Surrogate-model predictions

At the estimated r2SCAN meta-GGA level, Mn migration by the interstitial mechanism in SiC [P63mc] (4H, charge +1) shows a migration barrier of 3.26 eV.
According to ML-estimated r2SCAN meta-GGA, Na migration by the vacancy mechanism in TaC [Fm-3m] (rock-salt, on Ta's site, paired with a vacancy of Ta) has a migration barrier of 4.79 eV.
At the ML-predicted HSE06 hybrid DFT level, diffusion of interstitial sulfur in α-quartz GeO2 (q=-2) shows a migration barrier of 0.43 eV.
At the ML-predicted r2SCAN meta-GGA level, diffusion of interstitial tantalum in zircon-type ZrSiO4 (q=+5) shows a migration barrier of 1.05 eV.
At the ML-estimated r2SCAN meta-GGA level, diffusion of interstitial iodine in zinc-blende BN (q=+1) shows a migration barrier of 2.94 eV.
At the estimated HSE06 hybrid DFT level, diffusion of interstitial titanium in rhombohedral YOF (q=+2) shows a migration barrier of 1.77 eV.
According to ML-estimated HSE06 hybrid DFT, vacancy-assisted diffusion of substitutional arsenic on oxygen sites in monoclinic ZrO2 (q=-1) has a migration barrier of 3.02 eV.
According to ML-predicted HSE06 hybrid DFT, vacancy-assisted diffusion of substitutional silicon on zinc sites in zinc-blende ZnSe (q=0) has a migration barrier of 2 eV.
At the surrogate HSE06 hybrid DFT level, vacancy-assisted diffusion of substitutional phosphorus on oxygen sites in rock-salt MgO (q=+3) shows a migration barrier of 2.52 eV.
According to ML-predicted HSE06 hybrid DFT, vacancy-assisted diffusion of substitutional manganese on scandium sites in bixbyite Sc2O3 (q=-3) has a migration barrier of 2.37 eV.
According to ML-predicted HSE06 hybrid DFT, diffusion of interstitial copper in zinc-blende BAs (q=0) has a migration barrier of 1.01 eV.
At the ML-HSE06 hybrid DFT level, diffusion of interstitial scandium in monoclinic HfO2 (q=+1) shows a migration barrier of 2.49 eV.
According to ML-r2SCAN meta-GGA, N migration by the vacancy mechanism in SrTiO3 [I4/mcm] (tetragonal, on O's site, paired with a vacancy of O, charge +3) has a migration barrier of 1.03 eV.
According to ML-predicted r2SCAN meta-GGA, vacancy-assisted diffusion of substitutional oxygen on titanium sites in hcp Ti has a migration barrier of 1.25 eV.
According to ML-r2SCAN meta-GGA, diffusion of interstitial aluminum in ordered zinc-blende SiGe (q=0) has a migration barrier of 1.4 eV.
At the ML-r2SCAN meta-GGA level, diffusion of interstitial silver in bixbyite In2O3 (q=+2) shows a migration barrier of 0.77 eV.